Ba4Li3Tl2Re3O17 (P1, No. 1)
functional: ML-HSE
estimated band gap: 2.8 eV

Mg2TaF9 (P213, No. 198)
functional: ML-HSE
estimated band gap: 8.2 eV

SrAlOsO6 (P312, No. 149)
functional: ML-DD-RSH-CAM with spin-orbit coupling
estimated band gap: 2.4 eV

Ti3SnO8 (P-421m, No. 113)
functional: ML-HSE
estimated band gap: 3.5 eV